Within ML-RPBE, CoIn2Si3(311) in Fmmm, #69 is found to have an adsorption energy of CO by RPBE of -1.2 eV.